1. film of tetragonal NbAs(101) on hexagonal BN(0001): ML-r2SCAN+rVV10 (remark: this method failed a lab check) work of separation 0.4 J/m²
2. film of tetragonal SnF₄(001) on α-V₃S(110): ML-r2SCAN+rVV10 (remark: this method failed a lab check) work of separation 1.9 J/m²
3. film of tetragonal K₂HgO₂(001) on rhombohedral GaF₃(011̄2), fit 2: ML-r2SCAN+rVV10 (remark: this method failed a lab check) work of separation 0.3 J/m²
4. film of MAX-phase Ti₂GaN(0001) on orthorhombic Ca₂SiO₄(100), fit 2: ML-r2SCAN+rVV10 (remark: this method failed a lab check) work of separation 1.1 J/m²
5. film of cubic MgAg(110) on half-Heusler YNiSb(100): ML-r2SCAN+rVV10 (remark: this method failed a lab check) work of separation 1.8 J/m²
6. Cmmm Ta5B6(010) on P21/m In6S7(001): ML-r2SCAN+rVV10 (remark: this method failed a lab check) work of separation 1.9 J/m²
7. film of hcp Lu(101̄1) on cuprite Cu₂O(110): ML-r2SCAN+rVV10 (remark: this method failed a lab check) work of separation 5.2 J/m²
8. Ia-3 Ho2O3(110) on Fm-3m CoSi2(111): ML-r2SCAN+rVV10 (remark: this method failed a lab check) work of separation 1.8 J/m²
9. Fd-3m C(100) on P-3m1 Ni2In3(01-11): ML-r2SCAN+rVV10 (remark: this method failed a lab check) work of separation 2.8 J/m²
10. film of orthorhombic Y₄C₅(010) on cubic Co₂MnSi(110): ML-r2SCAN+rVV10 (remark: this method failed a lab check) work of separation 2.7 J/m²
11. film of fcc Ag(110) on cubic LaRh₂(111): ML-r2SCAN+rVV10 (remark: this method failed a lab check) work of separation 2.5 J/m²
12. P6/mmm ThIr5(10-10) on Im-3m W(111): ML-r2SCAN+rVV10 (remark: this method failed a lab check) work of separation 5.6 J/m²
13. Pnma Co2Si(001) on Pca21 ZrO2(110): ML-r2SCAN+rVV10 (remark: this method failed a lab check) work of separation 1.9 J/m²
14. film of tetragonal ZrS(001) on orthorhombic LaGaO₃(001): ML-r2SCAN+rVV10 (remark: this method failed a lab check) work of separation 1.1 J/m²
15. film of rhombohedral CsGeI₃(112̄0) on tetragonal ZnGa₂Se₄(100): ML-r2SCAN+rVV10 (remark: this method failed a lab check) work of separation 0.2 J/m²
16. film of cubic SnF₃(100) on rhombohedral CaCN₂(011̄2), fit 2: ML-r2SCAN+rVV10 (remark: this method failed a lab check) work of separation 0.7 J/m²
17. I4/mmm SrGa4(112) on Fm-3m ZrO2(111): ML-r2SCAN+rVV10 (remark: this method failed a lab check) work of separation 0.7 J/m²
18. Fm-3m MgS(100) on Pmn21 Cu2HgSiS4(110): ML-r2SCAN+rVV10 (remark: this method failed a lab check) work of separation 0.4 J/m²
19. film of marcasite-type NiSb₂(010) on β′-NbRu(101): ML-r2SCAN+rVV10 (remark: this method failed a lab check) work of separation 2.4 J/m²
20. film of D03 Fe₃Si(100) on hexagonal BN(0001), fit 2: ML-r2SCAN+rVV10 (remark: this method failed a lab check) work of separation 0.5 J/m²
21. film of pyrite-type RuSe₂(100) on zinc-blende ZnTe(110): ML-r2SCAN+rVV10 (remark: this method failed a lab check) work of separation 0.7 J/m²
22. film of tetragonal Bi₂O₂Se(112) on palmierite-type Sr₃V₂O₈(011̄2): ML-r2SCAN+rVV10 (remark: this method failed a lab check) work of separation 0.8 J/m²
23. film of tetragonal HfSiS(001) on cubic KMgF₃(110): ML-r2SCAN+rVV10 (remark: this method failed a lab check) work of separation 0.4 J/m²
24. film of fcc Ag(100) on tetragonal Fe₂B(101): ML-r2SCAN+rVV10 (remark: this method failed a lab check) work of separation 2.4 J/m²